Calculated results with some random noise added

[approximate HSE06] SiC (space group P63mc), Pt migration by the interstitial mechanism, 4H, charge +2: rate-limiting migration barrier (within the (0 0 1) plane) = 1.68 eV